Machine-learning estimates, not calculations

surrogate HSE06 gives the Li_W substitutional defect directly beside Ni occupying one W site in 2H-WSe2 (P63/mmc) (remark: shallow levels aren't counted) a -1/-2 thermodynamic level (from VBM) of 0.82 eV.

estimated HSE06 gives Mn on the Al site next to Na at an Al site in wurtzite AlN (P63mc) (remark: shallow levels aren't counted) a 0/-1 ionization level above the VBM of 1.71 eV.

estimated HSE06 predicts that O at a site normally held by N with the Y-on-B substitution as its nearest neighbour in cubic BN has a binding energy for E_F pinned at the conduction band's bottom of 2.51 eV.

estimated HSE06 predicts that the Re_Hf substitutional defect immediately neighbouring the Sc-on-Hf substitution in HfZrO4 (Pc) (an ordered alloy) has a binding energy (positive if they attract) (Fermi level at the host's own trapped hole's level) of 0.03 eV.